Surrogate-model predictions

tetragonal Mo3B2(100)/hexagonal Ti(10-11) stack
functional: ML-r2SCAN+rVV10
separation work: 5.6 J m⁻²

tetragonal InBi(001)/tetragonal Mo2B(001) stack
functional: ML-r2SCAN+rVV10
separation work: 2.4 J m⁻²

hexagonal Ti(10-11)/hexagonal LiPd(10-10) stack
functional: ML-r2SCAN+rVV10
separation work: 4.1 J m⁻²

cubic YIr2(111)/cubic CoSi2(110) stack
functional: ML-r2SCAN+rVV10
separation work: 3.8 J m⁻²

P4/mbm V3B2(201) on R-3m KLaS2(10-14)
functional: ML-r2SCAN+rVV10
remark: this method failed a lab check: work of separation
separation work: 1.4 J m⁻²

tetragonal Zr3Si(110)/cubic AlP(110) stack
functional: ML-r2SCAN+rVV10
remark: this method failed a lab check: work of separation
separation work: 2.7 J m⁻²

Ag(001)/M′-fergusonite-type YTaO4(−111)
functional: ML-r2SCAN+rVV10
remark: this method failed a lab check: a work of adhesion's change between two substrates
ideal work of separation (W_sep): 0.7 J m⁻²

rhombohedral NaTmS2(0001)/tetragonal Sr2TiO4(001) stack
functional: ML-r2SCAN+rVV10
separation work: 0.6 J m⁻²

P63/mcm Hf5Al3N(10-10) on Fm-3m Fe3Al(100)
functional: ML-r2SCAN+rVV10
separation work: 3.7 J m⁻²

TiN(001) on NbN(001) (rock salt structure)
functional: ML-r2SCAN+rVV10
remark: this method has passed no lab check, and failed one on pairs that react
ideal work of separation (W_sep): 1.2 J m⁻²

monoclinic Pt6Si5(001)/cubic SrO(100) stack
functional: ML-r2SCAN+rVV10
remark: this method failed a lab check: work of separation
separation work: 1.5 J m⁻²

cubic ZrRh3(111)/cubic ScPt3(111) stack
functional: ML-r2SCAN+rVV10
separation work: 4.9 J m⁻²

tetragonal Cu2ZnGeSe4(001)/cubic LaAlO3(110) stack
functional: ML-r2SCAN+rVV10
separation work: 0.7 J m⁻²

rhombohedral RbDyS2(10-14)/hexagonal WSe2(0001) stack
functional: ML-r2SCAN+rVV10
separation work: 0.4 J m⁻²

R-3m PtTe(0001) on P4/mcc TaTe4(100)
functional: ML-r2SCAN+rVV10
separation work: 0.4 J m⁻²

I41/amd MoB(001) on I4/mcm BaTe2(101)
functional: ML-r2SCAN+rVV10
remark: this method failed a lab check: work of separation
separation work: 1.5 J m⁻²